Estimates, from a fitted model

compound | ML-estimated thermal conductivity [W/mK]
CaNi<sub>2</sub>P<sub>4</sub> | 9.1
BaFPbBiS<sub>3</sub> | 0.71
Sr<sub>3</sub>Ho<sub>2</sub>(AsS<sub>4</sub>)<sub>4</sub> | 0.99
Pt<sub>0.98</sub>Ir<sub>0.02</sub>Se<sub>2</sub> | 4.50
Ca<sub>4</sub>BiTm<sub>3</sub>O<sub>10</sub> | 1.34
RbDy<sub>2</sub>IBr<sub>6</sub> | 0.51
Sr2ZnO3 | 2.46
K<sub>2</sub>Bi<sub>7</sub>Br<sub>9</sub>O<sub>31</sub> | 0.89
Ru<sub>0.82</sub>Fe<sub>0.18</sub>O<sub>2</sub> | 11.9
Sr<sub>3</sub>CePC<sub>2.38</sub>Pd<sub>0.62</sub>O<sub>13</sub> | 1.70
K<sub>3</sub>Li<sub>2</sub>Mn<sub>3</sub>H<sub>6</sub>O<sub>16</sub> | 1.58
Tl<sub>2</sub>Se<sub>7</sub>S<sub>15</sub> | 0.89
KCd2Ru3I9Cl5 | 0.60
Cd<sub>3</sub>Sn<sub>2</sub>Te<sub>6</sub> | 0.79
Hf<sub>2</sub>C<sub>0.591</sub>Ir<sub>0.394</sub> | 15.1
Ba2TlAl5Si2Se14 | 0.51
Er(HS)<sub>3</sub> | 1.74
HPN<sub>2</sub> | 14.9
IrPb3 | 7.5
BaSnS3 | 1.02
Au<sub>3</sub>BiS<sub>4</sub> | 0.88
TiAg8O6 (Pna21) | 0.76
TiFe<sub>4</sub>Sb<sub>12</sub> | 1.67
zinc hydride | 5.01